compound; space group; method; result
Au₂RhCa₅; Pbam, orthorhombic; ML-DFT (r2SCAN); volume-specific absorption cross-section σ_abs/V of a small sphere in H₂O (700–1350 nm) 6.25 μm²/μm³
ZnSm₂BaO₅; I4/mcm, tetragonal; ML-DFT (r2SCAN); vibrational free energy at 100 K 46.6 meV/atom
Cd₃RaF₈; Pm-3m, cubic; ML-DFT (r2SCAN); volume 14.9 A^3/atom
Nb4MnSbSi2; I4/mcm; ML-DFT (r2SCAN); modulus of elasticity 240 GPa